Predictions of a model fitted to DFT for possibly hypothetical materials (not first-principles results):

1. Pd-Au-Sn compound Pd₆AuSn (space group P4/mmm): ML-r2SCAN estimated band-gap energy 0.00 eV
2. barium niobium oxide (BaNb₆O₇) (space group Cmmm): ML-r2SCAN bulk resistivity at room temperature 39.2 μΩ cm
3. Rh-Pd compound RhPd₂ (space group P3̄m1): ML-r2SCAN bulk resistivity at room temperature 9.1 μΩ cm
4. Ti5MnB9Pt8 (space group P1): ML-r2SCAN estimated band-gap energy 0.00 eV
5. silver(001) on top of 4H-structured silicon carbide (101̄0): ML-r²SCAN+rVV10 (remark: this method failed a lab check) work of separation 2.10 J/m2
6. In₀.₃₁₂₅Al₀.₄₃₇₅Ga₀.₂₅N/gallium phosphide heterojunction, pseudomorphic on Al₀.₁₈₇₅Ga₀.₈₁₂₅N(101̄0): ML-HSE06 + spin-orbit coupling (remark: this method failed a lab check) CBO (GaP relative to In₀.₃₁₂₅Al₀.₄₃₇₅Ga₀.₂₅N) 0.35 eV
7. Pnma SrZrO3(010) on P63mc CdBr2(0001) [4H polytype], fit 2: ML-r²SCAN+rVV10 with HSE06 band edges VBO (SrZrO₃ relative to CdBr₂) 1.54 eV
8. graphite/α-In₂Se₃ monolayer (octahedral indium down) contact: ML-r²SCAN+rVV10 with HSE06 band edges (remark: this method failed a lab check) ΦBn -0.17 eV
9. B3 Mn1 Nb6 Si2 Y2 (space group P4̄m2): ML-r2SCAN orientation-averaged linear expansion coefficient α(300 K) 6.6 10⁻⁶/K
10. Al12 Cd1 O24 Se2 Sr7 (space group R3m): ML-HSE06 estimated band-gap energy 3.83 eV
11. Y2GeO4(CO3) (space group P-1): ML-HSE06 static dielectric constant 11.5
12. ammonium tribromostannate(II) (space group Pnma): ML-r²SCAN+rVV10 estimated band-gap energy 2.84 eV